- CsCrMo2O8 in P-3m1: ML-HSE06 estimated minimum direct band gap 4.32 eV
- CrVBa2O6 in Pmmm: ML-r²SCAN+U estimated minimum direct band gap 1.04 eV
- MoSnInO6 in P4_2nm: ML-r²SCAN+U estimated minimum direct band gap 1.88 eV
- AlHg2LiS4 in I-42m: ML-r²SCAN+rVV10 estimated minimum direct band gap 1.70 eV
- Cd2Sb4SnBr8 in P3m1: ML-HSE06 estimated minimum direct band gap 1.39 eV
- Rb8K4Si3Ge3Te18 in Cm: ML-HSE06 estimated minimum direct band gap 1.58 eV
- UMgKF6 in P-31c: ML-HSE06 estimated minimum direct band gap 2.84 eV
- Fe7Be4BO16 in P1: ML-HSE06 estimated minimum direct band gap 3.15 eV
- LaWN3 (lanthanum tungsten nitride) in Pnma: ML-HSE06 estimated minimum direct band gap 1.52 eV
- K7Ba3AgPt3F28 in P-1: ML-HSE06 estimated minimum direct band gap 1.56 eV
- O4H3CuI2N2 in Pmmm: ML-HSE06 estimated minimum direct band gap 1.67 eV
- Hf2ZnK2Se6 in C2/m: ML-HSE06 estimated minimum direct band gap 2.33 eV
- MgNaRbH4 in Cmcm: ML-r2SCAN estimated minimum direct band gap 3.99 eV
- Ge7H15C12Br2N3 in P-1: ML-r²SCAN+rVV10 estimated minimum direct band gap 2.63 eV
- MoSn2MgO6 in R3: ML-HSE06 estimated minimum direct band gap 1.54 eV
- CuAgO in Cmcm: ML-r²SCAN+U estimated minimum direct band gap 0.68 eV